Neural-network predictions for known or invented materials

[ML-r2SCAN with HSE06 band edges] SrSi in contact with GaP(110) (remark: this method failed a lab check): n-type Schottky barrier height = 1.12 eV
[ML-DFT-r2SCAN] CoVSi(101) (P2₁/m, monoclinic): work function Φ = 4.32 eV
[ML-r2SCAN+rVV10 with HSE06 band edges] F4̄3m AlP(110)/P2/c ScTaO₄(110): VBM of the film relative to the substrate = 3.09 eV
[ML-r2SCAN+rVV10] C7H4Tl2O6S (P-1): estimated bandgap energy = 3.24 eV
[ML-DFT-r2SCAN] ZnCu₂O₄(100) (Fd3̄m, cubic), from the bulk band edges: valence band maximum below the vacuum level = 6.30 eV
[ML-DFT-r2SCAN] Ti₄PTe₅ (C2/m, monoclinic): shear modulus = 34.9 GPa
[ML-r2SCAN and r2SCAN+rVV10] ordered AlSb₀.₅As₀.₅ (P4̄m2, tetragonal): static k value = 11.1
[ML-DFT-r2SCAN] La3RhPd2InSn2 (Amm2): enthalpy of formation = -0.93 eV/atom
[ML-DFT-r2SCAN] W₁₃Be₃(013) (Amm2, orthorhombic): E_surf = 3.55 J/m2
[ML-r2SCAN+rVV10] C₁₉F₁₅NOS₂ (P2₁, monoclinic): enthalpy of formation = -0.72 eV/atom
[ML-r2SCAN+rVV10] glassy LaTiON (37.5 at.% La, 3.7 at.% Ti, 48.8 at.% O and 10 at.% N) (remark: a learned potential made the glass): mass density ρ_m = 6.02 g cm⁻³
[ML-DFT-r2SCAN] Sn₂YSb(021) (Cmcm, orthorhombic): work function Φ = 4.41 eV
[ML-DFT-r2SCAN] crystalline HfTi gate electrode on a-HfO₂ (remark: a learned potential made the glass; this method failed a lab check): effective work function of the metal on the dielectric = 3.59 eV
[ML-HSE06+SOC] In0.25Al0.75As/In0.75Al0.25As on InP(001) (remark: this method failed a lab check): CBM of the second layer relative to the first layer = -0.64 eV
[ML-DFT-r2SCAN] Ir₂Si in contact with AlGaN₂(0001̄): specific interface energy γ_i = 1.70 J/m2
[ML-r2SCAN+rVV10] ML ZrS₃ contacted by TiSe₂: unrelaxed work of separation W_sep = 0.28 J/m2
[an ML model of a dielectric-dependent hybrid+SOC] β-Al₀.₂₅In₀.₅Ga₁.₂₅O₃–β-(Al₀.₃₇₅Ga₀.₆₂₅)₂O₃ heterointerface, coherently strained to (2̄01)-oriented β-AlGaO₃ (remark: this method failed a lab check): VBM of the first layer relative to the second layer = 0.57 eV
[ML-HSE06+SOC] HgCdSe (Hg fraction 0.125)–Cd₀.₆₂₅Mg₀.₃₇₅Se₀.₉₃₇₅Te₀.₀₆₂₅ heterointerface, coherently strained to (110)-oriented InP (remark: this method failed a lab check): CBM of the second layer relative to the first layer = 0.60 eV
[an ML model of the study of a defect (r2SCAN, against HSE06's band edges, with one trapped carrier's self-interaction removed)] LaCoO₃ (lanthanum cobaltate) (R3c, rhombohedral), Ga interstitial (Gaᵢ) (remark: further charges may be stable): defect formation energy at mid-gap under the most favorable growth conditions = 3.88 eV
[ML-DFT-r2SCAN] Ti₉B₇CO₃ (Cmcm, orthorhombic): bulk modulus B = 242 GPa
[ML-r2SCAN, quasi-harmonic to first order] BiCo₂LaO₆ (P2₁/m, monoclinic): average linear CTE at 300 K (r2SCAN) = 9.9 ppm/°C
[ML-DFT-HSE06] ordered Mg₀.₅Hg₀.₅Te (Pmc2₁, orthorhombic): high-frequency dielectric constant ε_∞ = 7.10
[ML-r2SCAN with HSE06 band edges] Ca₂SrP₂S₈ (P2/c, monoclinic), Fe substituting for Ca (Fe_Ca), at the allowed chemical potentials that minimize its formation energy (remark: further charges may be stable): defect formation energy with E_F halfway between the VBM and CBM = 1.03 eV
[ML-HSE06+SOC] ZnSe/ZnSe0.875Te0.125 on Al0.75Ga0.25P(001) (remark: this method failed a lab check): VBM of the first layer relative to the second layer = -0.29 eV